Approximate values from a learned model for known or invented materials:

Ag2CuPO4 in P1, Mg on Cu's site / an ML model of the study of a defect (r2SCAN, against HSE06's band edges) (remark: further charges may be stable) / defect's formation energy in mid-gap, under the growth that favours it: 0.96 eV
BaNbTaO<sub>6</sub> in P-31c, O vacancy (VO), growth conditions most conducive to defect formation / ML-r2SCAN with HSE06 band edges (remark: further charges may be stable) / formation energy with Fermi level in mid gap: -0.42 eV
V<sub>2</sub>WO<sub>8</sub> in Cm, N incorporated on the O sublattice (N<sub>O</sub>), growth conditions most conducive to defect formation / ML-r2SCAN with HSE06 band edges (remark: further charges may be stable) / formation energy with Fermi level in mid gap: 3.89 eV
BaSr<sub>2</sub>AlO<sub>4</sub>F in I4/mcm, F vacancy (VF), growth conditions most conducive to defect formation / ML-r2SCAN with HSE06 band edges (remark: further charges may be stable) / formation energy with Fermi level in mid gap: 0.08 eV
orthorhombic perovskite SrZrO<sub>3</sub> in Pnma, O vacancy (VO), growth conditions most conducive to defect formation / ML-r2SCAN with HSE06 band edges (remark: further charges may be stable) / formation energy with Fermi level in mid gap: -1.61 eV
GdMoO<sub>4</sub> in C2/c, interstitial Al atom (Al<sub>i</sub>), growth conditions most conducive to defect formation / ML-r2SCAN with HSE06 band edges (remark: further charges may be stable) / formation energy with Fermi level in mid gap: 1.77 eV
Ca26Hg(O2)27 in I4/mmm, Ca on Hg's site, in the growth that favours it most / ML-r2SCAN with HSE06 band edges (remark: further charges may be stable) / formation energy with Fermi level in mid gap: 0.41 eV
Li<sub>8</sub>SnO<sub>6</sub> in R-3, O interstitial (O<sub>i</sub>) / an ML model of the study of a defect (r2SCAN, against HSE06's band edges) (remark: further charges may be stable) / defect's formation energy in mid-gap, under the growth that favours it: 2.36 eV
Ga<sub>2</sub>SbP in I-42d, P vacancy (VP), growth conditions most conducive to defect formation / ML-r2SCAN+rVV10 with HSE06 band edges (remark: further charges may be stable) / formation energy with Fermi level in mid gap: 2.06 eV
Cu<sub>2</sub>In<sub>2</sub>TeS<sub>3</sub> in C2, interstitial Mg atom (Mg<sub>i</sub>) / an ML model of the study of a defect (r2SCAN, against HSE06's band edges) (remark: further charges may be stable) / defect's formation energy in mid-gap, under the growth that favours it: 2.15 eV
BiOS in I4/mmm, interstitial H atom (H<sub>i</sub>) / an ML model of the study of a defect (r2SCAN+rVV10, against HSE06's band edges) (remark: further charges may be stable) / defect's formation energy in mid-gap, under the growth that favours it: 1.17 eV
Ga<sub>3</sub>AlP<sub>4</sub> in I-42m, Mg incorporated on the Ga sublattice (MgGa), growth conditions most conducive to defect formation / ML-r2SCAN with HSE06 band edges (remark: further charges may be stable) / formation energy with Fermi level in mid gap: 0.42 eV
Mg<sub>3</sub>Cd<sub>9</sub>Ru<sub>2</sub>Se<sub>14</sub>S<sub>2</sub> in Pna2<sub>1</sub>, Cd interstitial (Cd<sub>i</sub>), growth conditions most conducive to defect formation / ML-r2SCAN with HSE06 band edges (remark: further charges may be stable) / formation energy with Fermi level in mid gap: 1.49 eV
Pb<sub>2</sub>P<sub>2</sub>Se<sub>6</sub> in R-3, Te incorporated on the Se sublattice (TeSe), growth conditions most conducive to defect formation / ML-r2SCAN+rVV10 with HSE06 band edges (remark: further charges may be stable) / formation energy with Fermi level in mid gap: 0.12 eV
Cu<sub>2</sub>FeInSe<sub>4</sub> in I-42m, Pb incorporated on the In sublattice (PbIn) / an ML model of the study of a defect (r2SCAN, against HSE06's band edges) (remark: further charges may be stable) / defect's formation energy in mid-gap, under the growth that favours it: 0.70 eV
BaP3 in C2/m, Se on P's site, in the growth that favours it most / ML-r2SCAN+rVV10 with HSE06 band edges (remark: further charges may be stable) / formation energy with Fermi level in mid gap: 1.51 eV